These calculated values have been blurred a little, so none is exact.

Entry for a Ti3Cu4 contact to CdS (000-1) (remark: this method failed its lab check): approximate r2SCAN with HSE06 band edges E_c − E_F at the interface = about 0.4 eV.
Our approximate r2SCAN with HSE06 band edges estimate of the E_c − E_F at the interface for a LaSi contact to Si (100), with Se segregation (remark: this method failed its lab check) is 0.75 eV.
The predicted E_c − E_F at the interface for a RhSn contact to 3C-SiC (110) (remark: this method failed its lab check), using approximate r2SCAN with HSE06 band edges, is about 0.89 eV.
The value we adopt for the approximate r2SCAN with HSE06 band edges E_c − E_F at the interface of a Zr5Si3 contact to Si (110), with F segregation (remark: this method failed its lab check) is about 0.8 eV.
Within approximate r2SCAN with HSE06 band edges, the E_c − E_F at the interface for Hf2Pd on β-Ga2O3(100) (remark: this method failed its lab check) comes to 0.5 eV.
For I41/amd Sn(101) on Fm-3m Rb2PtCl6(111) (remark: this method failed a lab check: a barrier's change between two metals on one substrate), we find the approximate r2SCAN+rVV10 with HSE06 band edges E_c − E_F at the interface to be 0.6 eV.
[approximate r2SCAN with hybrid band edges] The conduction band offset (CBO, Ta0.9Si0.1O2.45 relative to Ge) for a Ge channel with a Ta0.9Si0.1O2.45 dielectric (remark: a learned potential made the glass; this method failed its lab check) is 1.95 eV.
System: a Lu5Si3 contact to Si (100), with Mg segregation (remark: this method failed its lab check); functional: approximate r2SCAN with HSE06 band edges; E_c − E_F at the interface: about 0.3 eV.
